{"formula": "Ga₂AlSb₃", "sg": "Cc", "case": "point defect Vac_Al, growth conditions giving the lowest defect formation energy", "xc": "ML-r2SCAN+rVV10 with HSE06 band edges", "remark": "further charges may be stable", "E_form (E_F at midgap) [eV]": 1.72}
{"formula": "ScVO4", "sg": "Cmcm", "case": "Zr on Sc's site, in the growth that favours it most", "xc": "ML-r2SCAN with HSE06 band edges", "remark": "further charges may be stable", "E_form (E_F at midgap) [eV]": -0.50}
{"formula": "AlN", "sg": "F-43m", "case": "As on N's site, in the growth that favours it most", "xc": "ML-r2SCAN with HSE06 band edges", "remark": "further charges may be stable", "E_form (E_F at midgap) [eV]": 3.66}
{"formula": "double perovskite GdBa₂SbO₆", "case": "point defect Vac_Ba, growth conditions giving the lowest defect formation energy", "xc": "ML-r2SCAN with HSE06 band edges", "remark": "further charges may be stable", "E_form (E_F at midgap) [eV]": -0.39}
{"formula": "Cd₃ZnSe₄", "sg": "P4̄3m", "case": "point defect Hᵢ", "xc": "an ML model of the study of a defect (r2SCAN+rVV10, against HSE06's band edges, with one trapped carrier's self-interaction removed)", "remark": "further charges may be stable", "defect formation energy E_f (E_F at midgap, most favorable chemical potentials) [eV]": 1.48}
{"formula": "SnZnO₃", "sg": "R3c", "case": "point defect F_O, growth conditions giving the lowest defect formation energy", "xc": "ML-r2SCAN with HSE06 band edges", "remark": "further charges may be stable", "E_form (E_F at midgap) [eV]": -1.09}
{"formula": "Zn₂Si₂N₃P", "sg": "C2", "case": "point defect Ge_N", "xc": "an ML model of the study of a defect (r2SCAN, against HSE06's band edges)", "remark": "further charges may be stable", "defect formation energy E_f (E_F at midgap, most favorable chemical potentials) [eV]": 4.82}
{"formula": "Zn₂P₂S", "sg": "I4̄m2", "case": "point defect Vac_P, growth conditions giving the lowest defect formation energy", "xc": "ML-r2SCAN+rVV10 with HSE06 band edges", "remark": "further charges may be stable", "E_form (E_F at midgap) [eV]": 2.08}
{"formula": "Cu2InGaS2Se2", "sg": "C2", "case": "Se on S's site, in the growth that favours it most", "xc": "ML-r2SCAN+rVV10 with HSE06 band edges", "remark": "further charges may be stable", "E_form (E_F at midgap) [eV]": -0.05}
{"formula": "y-Y₂Si₂O₇", "case": "point defect P_Si, growth conditions giving the lowest defect formation energy", "xc": "ML-r2SCAN with HSE06 band edges", "remark": "further charges may be stable", "E_form (E_F at midgap) [eV]": 0.11}
{"formula": "ZnGeO3", "sg": "Pnma", "case": "Ce on Ge's site", "xc": "an ML model of the study of a defect (r2SCAN, against HSE06's band edges, with one trapped carrier's self-interaction removed)", "remark": "further charges may be stable", "defect formation energy E_f (E_F at midgap, most favorable chemical potentials) [eV]": 3.11}
{"formula": "V₂SrO₂", "sg": "I4₁/amd", "case": "point defect Sr_V, growth conditions giving the lowest defect formation energy", "xc": "ML-r2SCAN with HSE06 band edges", "remark": "further charges may be stable", "E_form (E_F at midgap) [eV]": 2.79}
{"formula": "WMgPb₂O₆", "sg": "Fm3̄m", "case": "point defect Mg_W, growth conditions giving the lowest defect formation energy", "xc": "ML-r2SCAN with HSE06 band edges", "remark": "further charges may be stable", "E_form (E_F at midgap) [eV]": 2.04}
{"formula": "Ge₃ThO₈", "sg": "P3₂21", "case": "point defect Naᵢ", "xc": "an ML model of the study of a defect (r2SCAN, against HSE06's band edges, with one trapped carrier's self-interaction removed)", "remark": "further charges may be stable", "defect formation energy E_f (E_F at midgap, most favorable chemical potentials) [eV]": -0.33}
{"formula": "Zn2SeS", "sg": "P-4m2", "case": "F on S's site, in the growth that favours it most", "xc": "ML-r2SCAN with HSE06 band edges", "remark": "further charges may be stable", "E_form (E_F at midgap) [eV]": 0.98}
{"formula": "Zn₂CaAs₂", "sg": "P3̄m1", "case": "point defect Vac_As, growth conditions giving the lowest defect formation energy", "xc": "ML-r2SCAN with HSE06 band edges", "remark": "further charges may be stable", "E_form (E_F at midgap) [eV]": 2.13}